Machine-learning estimates, not calculations

[surrogate r2SCAN+rVV10] ZrRu(110)/Ni3Si(110) interface: ideal work of separation = 4.3 J m⁻²
[surrogate r2SCAN+rVV10] P63/mcm Zr5Ge3(10-10) on Fm-3m Ir(100): ideal work of separation = 5.6 J m⁻²
[surrogate r2SCAN+rVV10] Sc5Ge3(0001)/TiTe2(0001) interface: ideal work of separation = 1.7 J m⁻²
[surrogate r2SCAN+rVV10] In(101)/C-terminated Ti3AlC(001) interface (remark: this method has passed no lab check, and failed one on pairs that react): ideal work of separation = 2.1 J m⁻²
[surrogate r2SCAN+rVV10] Pd16S7(110)/TiSi(110) interface: ideal work of separation = 3.3 J m⁻²
[surrogate r2SCAN+rVV10] Sr(0001)/WB(001) interface: ideal work of separation = 2.2 J m⁻²
[surrogate r2SCAN+rVV10] GaP(111)A/HgF2(111) interface: ideal work of separation = 2.6 J m⁻²
[surrogate r2SCAN+rVV10] Pd13Te3(111)/SrAgP(0001) interface (remark: this method failed a lab check: work of separation): ideal work of separation = 2.5 J m⁻²
[surrogate r2SCAN+rVV10] MgB2(10-10)/trigonal SiO2(10-11) interface (remark: this method failed a lab check: work of separation): ideal work of separation = 2.5 J m⁻²
[surrogate r2SCAN+rVV10] Fd-3m C(110) on P3121 GeO2(01-11): ideal work of separation = 1.5 J m⁻²
[surrogate r2SCAN+rVV10] Fddd Sc2S3(001) on Pca21 HfO2(110): ideal work of separation = 1.8 J m⁻²
[surrogate r2SCAN+rVV10] LaMg3(110)/RbI(110) interface (remark: this method failed a lab check: work of separation): ideal work of separation = 0.4 J m⁻²
[surrogate r2SCAN+rVV10] Ce(001) on TaN-ended Ta2N(−12−11) (ε-Fe2N structure) (remark: this method has passed no lab check, and failed one on pairs that react): ideal work of separation = 2.8 J m⁻²
[surrogate r2SCAN+rVV10] F-43m BeTe(110) on R-3 CaSnF6(01-12): ideal work of separation = 0.8 J m⁻²
[surrogate r2SCAN+rVV10] P3221 SiO2(10-10) on P63/mmc SrIn2P2(0001): ideal work of separation = 2.4 J m⁻²
[surrogate r2SCAN+rVV10] I-42d CuGaS2(110) on Cc Cu2SiSe3(010): ideal work of separation = 1.3 J m⁻²
[surrogate r2SCAN+rVV10] HfN(100)/Pd3Sn(100) interface: ideal work of separation = 3.3 J m⁻²
[surrogate r2SCAN+rVV10] Pmmn Ag3Sn(021) on Cmcm Hf3AlN(010): ideal work of separation = 3.2 J m⁻²
[surrogate r2SCAN+rVV10] LuN(100)/Y2Ge2O7(001) interface: ideal work of separation = 1.5 J m⁻²
[surrogate r2SCAN+rVV10] FeNi(001)/AuSn(10-11) interface: ideal work of separation = 2.6 J m⁻²
[surrogate r2SCAN+rVV10] PtSn(10-10)/Pd7Se4(110) interface: ideal work of separation = 2 J m⁻²
[surrogate r2SCAN+rVV10] MgBr2(0001)/Bi2O2Te(112) interface: ideal work of separation = 0.2 J m⁻²
[surrogate r2SCAN+rVV10] ScB2(0001)/Ni3Sn4(20-1) interface: ideal work of separation = 3.3 J m⁻²
[surrogate r2SCAN+rVV10] LuMg(111)/Xe(100) interface (remark: this method failed a lab check: work of separation): ideal work of separation = 0.2 J m⁻²
[surrogate r2SCAN+rVV10] P63/mcm Hf5Al3N(10-10) on Fm-3m CaF2(110) (remark: this method failed a lab check: work of separation): ideal work of separation = 0.8 J m⁻²
[surrogate r2SCAN+rVV10] P-6m2 ZrTe(10-11) on I-42m NiSi3P4(102) (remark: this method failed a lab check: work of separation): ideal work of separation = 2.1 J m⁻²
[surrogate r2SCAN+rVV10] CoSi2(111)/Hf3Si2(110) interface: ideal work of separation = 4.4 J m⁻²
[surrogate r2SCAN+rVV10] Y4C5(010)/K(110) interface: ideal work of separation = 0.8 J m⁻²
[surrogate r2SCAN+rVV10] Li(110) on C(111) (diamond structure) (remark: this method failed its lab check): ideal work of separation = 1.5 J m⁻²
[surrogate r2SCAN+rVV10] Ccce AuSn4(110) on Fm-3m TaN(100): ideal work of separation = 1.1 J m⁻²
[surrogate r2SCAN+rVV10] NiAl(111)/NiAs(10-10) interface: ideal work of separation = 2.6 J m⁻²
[surrogate r2SCAN+rVV10] Fm-3m Pt(110) on R-3m NaHoS2(0001) (remark: this method failed a lab check: work of separation): ideal work of separation = 1.3 J m⁻²